# Output of a DFT surrogate for known or invented materials (not simulated directly)

Formula; Symmetry; Case; Functional; Remark; ε(0/1+) − E_v [eV]
Ca3WO6; R-3; Nb on W's site; ML-DD-RSH-CAM; further charges may be stable; 1.98
lithium indium molybdenum oxide (LiInMo3O8); P3m1; point defect Sn_In; ML-DD-RSH-CAM; further charges may be stable; 2.58
Ca5SeS4; C2/m; point defect Pr_Ca; ML-HSE; "further charges may be stable; 4f levels left out"; 3.15
ScN; Fm-3m; W on N's site; ML-HSE; further charges may be stable; 0.76
spinel Mg2GeO4; -; point defect Sb_Ge; ML-r²SCAN with HSE06 band edges; further charges may be stable; 3.86
lutetium yttrium gallium oxide (LuY2Ga3O9); P63cm; point defect Nb_Lu; ML-HSE; further charges may be stable; 3.88
barium tantalum nitride (Ba2TaN3); C2/c; point defect Ba_i; ML-r²SCAN with HSE06 band edges; further charges may be stable; 2.57
strontium bismuth niobium oxide (Sr2BiNb3O11); P1; point defect Ge_Bi; ML-DD-RSH-CAM; further charges may be stable; 3.29
ZnAlON; Pmc21; Ti on N's site; ML-HSE; further charges may be stable; 2.39
Tl3In4HgAs7SeS6; P3m1; point defect La_Hg; ML-r²SCAN+rVV10 with HSE06 band edges; further charges may be stable; 0.92
yttrium silver titanium sulfide (Y3Ag3TiS8); R-3m; point defect S_i; ML-r²SCAN+rVV10 with HSE06 band edges; further charges may be stable; 0.29
indium gallium nitride (In3GaN4); Cm; point defect H_i; ML-r²SCAN with HSE06 band edges; further charges may be stable; 0.96